MgTaPt2 (Pmm2); ML-r²SCAN; speed of sound (transverse waves): 2.27 km s⁻¹
triclinic Sr3Zr2Cr3Se5O20 (P-1); ML-r²SCAN; speed of sound (transverse waves): 2.80 km s⁻¹
Sc2Rh3Ga (P-3m1); ML-r²SCAN; speed of sound (transverse waves): 3.03 km s⁻¹
cubic Pd6InO8 (Fm-3m); ML-r²SCAN; speed of sound (transverse waves): 2.27 km s⁻¹
hexagonal GaTcCu6 (P-6m2); ML-r²SCAN; speed of sound (transverse waves): 2.39 km s⁻¹
tetragonal NiZnAl (P42/mmc); ML-r²SCAN; speed of sound (transverse waves): 3.28 km s⁻¹
orthorhombic Zn8FeAg2Pt8 (Pcca); ML-r²SCAN; speed of sound (transverse waves): 2.04 km s⁻¹
cubic La3Y4Fe7Si8Ge2 (Im-3m); ML-r²SCAN; speed of sound (transverse waves): 3.29 km s⁻¹
orthorhombic Zr6MoZn5 (Cmmm); ML-r²SCAN; speed of sound (transverse waves): 2.46 km s⁻¹
EuHAs4O12 (P-1); ML-r²SCAN; speed of sound (transverse waves): 2.89 km s⁻¹
cubic Nb6MnRh (Pm-3); ML-r²SCAN; speed of sound (transverse waves): 3.08 km s⁻¹
orthorhombic Cs2AgZn(OCN)5 (Pmn21); ML-r²SCAN; speed of sound (transverse waves): 1.33 km s⁻¹
cubic NaYbCl3 (Pm-3m); ML-r2SCAN+rVV10; speed of sound (transverse waves): 1.96 km s⁻¹
rhombohedral Co3NbTeSe3 (R3m); ML-r²SCAN; speed of sound (transverse waves): 1.98 km s⁻¹
Y2MgTe4 (C2/m); ML-r2SCAN+rVV10; speed of sound (transverse waves): 2.09 km s⁻¹
SrNiSb2O7 (P21/c); ML-r2SCAN+U; speed of sound (transverse waves): 3.30 km s⁻¹